RbBaGaAsS5 (C2/c), at 300 K; ML-r²SCAN+rVV10; constant-volume volumetric heat capacity ρc_v 1.3 MJ/(m³ K)
KY2AgS4 (Cmcm), 300 K; ML-DFT-r2SCAN; constant-volume volumetric heat capacity ρc_v 1.6 MJ/(m³ K)
CdGa2SiP4 (C2), 300 K; ML-DFT-r2SCAN; constant-volume volumetric heat capacity ρc_v 1.7 MJ/(m³ K)
Lu2OCl4 (Pnna), 300 K; ML-DFT-r2SCAN; constant-volume volumetric heat capacity ρc_v 1.6 MJ/(m³ K)
Fe2PdS5 (C2/c), 300 K; ML-r²SCAN+U; constant-volume volumetric heat capacity ρc_v 2.2 MJ/(m³ K)
Tl3BiF6 (C2/m), at 300 K; ML-r²SCAN+U; constant-volume volumetric heat capacity ρc_v 1.9 MJ/(m³ K)
K2BaMgSb2 (Pmc21), at 300 K; ML-r²SCAN+rVV10; constant-volume volumetric heat capacity ρc_v 1.1 MJ/(m³ K)
Ga2BAsSe3 (Cm), at 300 K; ML-r²SCAN+rVV10; constant-volume volumetric heat capacity ρc_v 1.7 MJ/(m³ K)
SrNiHf2O6 (C2/c), at 300 K; ML-r²SCAN+U; constant-volume volumetric heat capacity ρc_v 2.4 MJ/(m³ K)
CdCr2Si2O8 (P-3c1), 300 K; ML-DFT-r2SCAN; constant-volume volumetric heat capacity ρc_v 2.5 MJ/(m³ K)
ammonium lithium monofluorophosphate (P2_1/c), 300 K; ML-DFT-r2SCAN; constant-volume volumetric heat capacity ρc_v 2.3 MJ/(m³ K)
Mg3Te2O (Cc), 300 K; ML-r²SCAN+rVV10; constant-volume volumetric heat capacity ρc_v 1.5 MJ/(m³ K)
CsPd2S3 (R-3m), 300 K; ML-DFT-r2SCAN; constant-volume volumetric heat capacity ρc_v 1.5 MJ/(m³ K)
zircon-type samarium orthoarsenate, 300 K; ML-DFT-r2SCAN; constant-volume volumetric heat capacity ρc_v 2.2 MJ/(m³ K)
SrRh2(Nb2O7)2 (P-1), 300 K; ML-DFT-r2SCAN; constant-volume volumetric heat capacity ρc_v 2.3 MJ/(m³ K)
InAsO3 (R3m), 300 K; ML-DFT-r2SCAN; constant-volume volumetric heat capacity ρc_v 2.1 MJ/(m³ K)
CaPrBiFeO6 (Pc), 300 K; ML-r²SCAN+U; constant-volume volumetric heat capacity ρc_v 2.7 MJ/(m³ K)
Y2SF4 (R-3m), at 300 K; ML-DFT-r2SCAN; constant-volume volumetric heat capacity ρc_v 2.5 MJ/(m³ K)
La6MoO12 (R-3), 300 K; ML-DFT-r2SCAN; constant-volume volumetric heat capacity ρc_v 2.2 MJ/(m³ K)
Sm2Co(SeO4)2(TeO3)2 (P-1), 300 K; ML-r²SCAN+U; constant-volume volumetric heat capacity ρc_v 2.1 MJ/(m³ K)
EuP6N12H4 (Fmm2), 300 K; ML-DFT-r2SCAN; constant-volume volumetric heat capacity ρc_v 2.0 MJ/(m³ K)
AlSe5 (I4cm), at 300 K; ML-r²SCAN+rVV10; constant-volume volumetric heat capacity ρc_v 1.5 MJ/(m³ K)
GaSiP (P-3m1), 300 K; ML-r²SCAN+rVV10; constant-volume volumetric heat capacity ρc_v 1.7 MJ/(m³ K)
SrBa(CO3)2 (Pmc2_1), 300 K; ML-DFT-r2SCAN; constant-volume volumetric heat capacity ρc_v 2.0 MJ/(m³ K)
TlSbO5 (C2/c), 300 K; ML-r²SCAN+U; constant-volume volumetric heat capacity ρc_v 2.3 MJ/(m³ K)
Ba4Ga4Au2Se5S6 (P4/mbm), 300 K; ML-r²SCAN+rVV10; constant-volume volumetric heat capacity ρc_v 1.5 MJ/(m³ K)
manganese germanium diarsenide (I-42d), 300 K; ML-r²SCAN+rVV10; constant-volume volumetric heat capacity ρc_v 1.7 MJ/(m³ K)
Mo3Sn2O8 (P2_1/c), 300 K; ML-DFT-r2SCAN; constant-volume volumetric heat capacity ρc_v 2.2 MJ/(m³ K)
K2Er2O(BO3)2 (P21/c), at 300 K; ML-DFT-r2SCAN; constant-volume volumetric heat capacity ρc_v 2.3 MJ/(m³ K)
Na3Al3S5(SH)2 (Pnma), 300 K; ML-DFT-r2SCAN; constant-volume volumetric heat capacity ρc_v 1.6 MJ/(m³ K)
CaSnGa2S6 (R-3), 300 K; ML-DFT-r2SCAN; constant-volume volumetric heat capacity ρc_v 1.6 MJ/(m³ K)
CeZr7O16 (P1), 300 K; ML-DFT-r2SCAN; constant-volume volumetric heat capacity ρc_v 2.7 MJ/(m³ K)